ML-r2SCAN+rVV10 predicts that an iron(110) coating on CuAl2-type dinickel boride (112) (remark: this method failed a lab check) has a reversible work per unit area to separate the interface into two free surfaces of 4.55 J m⁻².
ML-r2SCAN gives Ni and Pd on each other's sites in NiPdSi2 (P21/m) (charge: 0) an energy required to interchange two atoms on nearby lattice sites of 0.13 eV.
ML-r2SCAN+rVV10 gives Bi1 Ga1 La4 Te2 (P2/m, #10) a plasma energy of 1.85 eV.
ML-r2SCAN gives La2 O6 Pb1 Zn1(0001) (R-3, #148) (from the bulk band edges) a valence band maximum below the vacuum level of 5.20 eV.
ML-HSE06 gives amorphous germanium yttrium lanthanum oxide (Ge0.64Y0.31La0.05O1.82) (remark: a learned potential made the glass) a predicted E_g including tail states of 4.84 eV.
ML-HSE06 with spin–orbit coupling predicts that the In0.3125Al0.1875Ga0.5N–gallium nitride heterointerface, (10−10) orientation, at the in-plane lattice constant of Al0.75Ga0.25N (remark: this method failed a lab check) has a VBO (first layer − the second layer) of 0.23 eV.
ML-r2SCAN predicts that B2 Mg1 O4 (C2/c, #15) (remark: without LO-TO splitting) has a maximum zone-center phonon frequency (no LO-TO splitting) of 1174 cm^-1.
ML-HSE06 with spin–orbit coupling gives the In0.625Al0.375As0.1875P0.8125–Zn0.6875Cd0.3125S0.4375Se0.5625 heterointerface, (001) orientation, at the in-plane lattice constant of AlP0.75Sb0.25 (remark: this method failed a lab check) a VBO (first layer − the second layer) of 0.61 eV.
ML-r2SCAN gives Co2 Ir4 Sc2 Ti3 Y1 (P4mm, #99) a shear modulus G of 81 GPa.
ML-r2SCAN gives amorphous Co-Si alloy (13 at.% Si, balance Co) (remark: a learned potential made the glass; the modulus is about 15% above a fully relaxed glass's) a Young modulus of 164 GPa.
ML-r2SCAN gives Ho3 In1 O11 Ti2(110) (Pn-3, #201) a specific surface energy of 1.21 J m⁻².
ML-r2SCAN gives Co1 Ta1 Te2 (P21/c, #14) an E_f of -0.32 eV per atom.
ML-r2SCAN with HSE06 band edges predicts that V3Ir on aluminum nitride (000-1) (remark: this method failed a lab check) has an n-type Schottky barrier of 2.38 eV.
ML-r2SCAN+rVV10 predicts that Sb(0001) on Y2SiO5(−111) (X2 oxyorthosilicate structure) (remark: this method failed a lab check) has a reversible work per unit area to separate the interface into two free surfaces of 0.42 J m⁻².
ML-r2SCAN predicts that Co4 Ga1 In2 Mg1 (P4/mmm, #123) has a predicted E_g of 0.00 eV.
ML-r2SCAN predicts that amorphous aluminum magnesium silicon oxide (Al0.46Mg0.39Si0.15O1.38) (remark: a learned potential made the glass) has a predicted E_g including tail states of 3.92 eV.
ML-r2SCAN predicts that a neutral missing Cd atom in Au3 Ba2 Cd3 (R3m, #160) (cadmium-rich environment) has a formation energy of 0.57 eV.
ML-r2SCAN with HSE06 band edges gives cobalt distannide on InGaP2(001) (remark: this method failed a lab check) an n-type Schottky barrier of 0.91 eV.
ML-PBEsol gives Ca6MnO8 (Fm-3m) an E_f of -2.81 eV per atom.
ML-r2SCAN gives amorphous Mo-B-Ta-Co alloy (22 at.% B, 11 at.% Ta and 7 at.% Co, balance Mo) (remark: a learned potential made the glass) a density (d) of 10.25 g/cc.
ML-r2SCAN predicts that iridium on AlGaN2(000-1) has a γ_int of 1.80 J m⁻².
ML-r2SCAN predicts that Bi23 Nb36 Pt1(210) (Pmm2, #25) has a specific surface energy of 1.21 J m⁻².
ML-HSE06 gives an Al-for-Ti substitution in As2 O7 Ti1 (C2/c, #15) (remark: further charges may be stable) a (0/−) charge transition level above the VBM of 0.81 eV.
ML-HSE06 with spin–orbit coupling gives In0.875Ga0.125As/AlSb on InP(001) (remark: this method failed a lab check) a VBO (first layer − the second layer) of -0.35 eV.
ML-HSE06 predicts that Ba2 O11 P6 (P1, #1) has a clamped-ion dielectric permittivity ε(∞) of 2.94.
ML-HSE06 with spin–orbit coupling gives In0.375Al0.5625Ga0.0625N/In0.3125Al0.6875N on ZnO(0001) (remark: this method failed a lab check) a CBO (second layer − the first layer) of 0.26 eV.
ML-r2SCAN+rVV10 with HSE06 band edges predicts that CaCd2Sb2(10-11) on cubic cadmium selenide (110) has a VBO (film − the substrate) of 1.44 eV.
ML-r2SCAN with HSE06 band edges gives a Tb-for-Ba substitution in Ba1 O24 P6 Zr4 (R-3, #148) (remark: further charges may be stable; 4f levels left out) a (0/−) charge transition level above the VBM of 5.99 eV.
ML-r2SCAN gives Mo1 O5 Sn1(221) (P-1, #2) (from the bulk band edges) a valence band maximum below the vacuum level of 8.34 eV.
ML-r2SCAN predicts that Gd1 P2 S6 Tl1(101) (P21, #4) has a r2SCAN E_ad(NH3) of -1.00 eV.
ML-r2SCAN gives Cu6 Sb4 Sr1 (P-6, #174) a plasma energy of 3.88 eV.
ML-r2SCAN+U gives BaLaMn2O5 (P4/nmm) (remark: without LO-TO splitting) a maximum zone-center phonon frequency (no LO-TO splitting) of 563 cm^-1.